A fitted model's guesses for real and hypothetical materials (not simulated directly):

Ir(001)/Ti-terminated 211 MAX-type Ti₂AlC(0001) stack
functional: ML-r2SCAN+rVV10
remark: this method failed a lab check
interfacial work of separation: 6.59 J/m^2

LiCa4Bi3O12 in Im-3m
functional: ML-HSE06
estimated bandgap energy: 2.35 eV

MgCuKTe₂ in #156, Ca substituting for K, growth conditions giving the lowest defect formation energy
functional: ML-r2SCAN+rVV10 with HSE06 band edges
remark: further charges may be stable
formation energy (EF = Eg/2): 1.18 eV

crystalline TiAlN₂/a-ZrO₂, interfacial oxygen 2 nm⁻²
functional: ML-r2SCAN
remark: a learned potential made the glass
unrelaxed W_sep: 4.24 J/m^2

amorphous Al31Ti26As24Sn19 oxide
functional: ML-r2SCAN
remark: a learned potential made the glass
DC dielectric constant: 12.6

Bi2Ga4O9 in C2/m
functional: ML-HSE06
heat of formation: -1.69 eV atom⁻¹

two-layer CeNi₃ slab
functional: ML-r2SCAN+rVV10
remark: this method failed a lab check
work of adhesion: 0.403 J/m^2

Fm-3m Co(100) on P63/m PrBr3(10-11)
functional: ML-r2SCAN+rVV10 with HSE06 band edges
remark: this method failed a lab check; 4f levels left out
Schottky barrier height for electrons: 1.16 eV

La₄Ca₃ in #71, (112)-oriented surface
functional: ML-PBEsol
surface energy γ: 0.67 J/m^2

InAsS₄ in #82
functional: ML-HSE06
estimated bandgap energy: 2.89 eV

Hg₀.₁₈₇₅Mg₀.₈₁₂₅S₀.₃₁₂₅Se₀.₆₈₇₅/MgTe heterojunction, (001) orientation, at the in-plane lattice constant of InP
functional: ML-HSE06+SOC
remark: this method failed a lab check
Ev(Hg₀.₁₈₇₅Mg₀.₈₁₂₅S₀.₃₁₂₅Se₀.₆₈₇₅) - Ev(MgTe): -1.04 eV

NaLuC₂O₆ in #1
functional: ML-r2SCAN
hole effective mass mh*: 5.5 m₀

TiS₃ in #11, F substituting for S, growth conditions giving the lowest defect formation energy
functional: ML-r2SCAN+rVV10 with HSE06 band edges
remark: further charges may be stable
formation energy (EF = Eg/2): 0.92 eV

Ni(111) on LiCl(110) (rock salt structure)
functional: ML-r2SCAN+rVV10 with HSE06 band edges
Schottky barrier height for electrons: 3.70 eV

TiV2WO10 in P21
functional: ML-r2SCAN+U
shear modulus: 37.0 GPa

ZrTlLiSe₃ in #11
functional: ML-r2SCAN+rVV10
CBM effective mass: 0.84 m₀

WZn₃Se₆ in #146, (10-14)-oriented surface
functional: ML-RPBE
ΔE_H (RPBE): 0.08 eV

SrGeO3/La0.5Y0.5LuO3 on Ba0.5Pb0.5TiO3(001)
functional: an ML model of a dielectric-dependent hybrid+SOC
remark: this method failed a lab check
Ev(SrGeO₃) - Ev(La₀.₅Y₀.₅LuO₃): -0.46 eV

Rh₂Ru₅Pd₂Ag in #1, (210)-oriented surface
functional: ML-r2SCAN
WF: 4.82 eV

EuCa₇N₆ in #60
functional: ML-r2SCAN
estimated bandgap energy: 0.05 eV

Nb3SiAuC in P63/mmc
functional: ML-r2SCAN
Drude plasma energy ħΩ_p: 3.06 eV

AgGaTe2 in P-4m2
functional: ML-HSE06
heat of formation: -0.35 eV atom⁻¹

Y5Sn3 on 4H-SiC(0001)
functional: ML-r2SCAN with HSE06 band edges
remark: this method failed a lab check
Schottky barrier height for electrons: 1.10 eV

Rb₂HgO₂(001) [I4/mmm] on HfO₂(110) [Pca2₁]
functional: ML-r2SCAN+rVV10 with HSE06 band edges
Ev(Rb₂HgO₂) - Ev(HfO₂): 0.12 eV

V₄GaTiO₁₂ in #1
functional: ML-r2SCAN+U
CBM effective mass: 5.1 m₀

PdRh₈La₃ in #166
functional: ML-r2SCAN
Drude plasma energy ħΩ_p: 3.47 eV

Au(001)/monazite-type LaPO₄(001) stack
functional: ML-r2SCAN+rVV10
remark: this method failed a lab check
interfacial work of separation: 0.61 J/m^2

Fm-3m MgSe(100) on P42/mnm SnO2(110)
functional: ML-r2SCAN+rVV10 with HSE06 band edges
Ev(MgSe) - Ev(SnO₂): 2.51 eV

Cu3Ni(OH)6Br2 in R-3m
functional: ML-r2SCAN+U and HSE06
static relative permittivity: 6.9

Ag2SnGeSe2S2 in C2
functional: ML-r2SCAN+rVV10
shear modulus: 12.4 GPa

Rb2SnI6 in Fm-3m, (110) surface
functional: ML-r2SCAN
ionisation energy: 6.26 eV

ZrTi3C4 in P-3m1
functional: ML-HSE06
estimated bandgap energy: 0.00 eV